Estimates for ideal, clean interfaces

At the ML-estimated r²SCAN+rVV10 level, tetragonal Pt2Si(112) grown on cubic GaN(110) (remark: this method failed a lab check: work of separation) shows an interface separation energy of 2.2 J/m². At the ML-estimated r²SCAN+rVV10 level, Ni(111) on a WSi2(101) (molybdenum disilicide type) substrate (remark: this method has passed no lab check, and failed one on pairs that react) shows a work of interfacial separation per unit area of 4.5 J/m². According to ML-estimated r²SCAN+rVV10, B32 LiGa(110) grown on cubic V3Si(100) has an interface separation energy of 2.5 J/m². According to ML-estimated r²SCAN+rVV10, Ce(001) on MgTiO3(0001) (ilmenite structure) (remark: this method failed a lab check: a work of adhesion's change between two substrates) has a work of interfacial separation per unit area of 1.6 J/m².